According to ML-r2SCAN+rVV10, a-ZrTiTaOx (Zr:Ti:Ta = 86:8:6) (remark: a learned potential made the glass) has a tensile modulus of 137 GPa.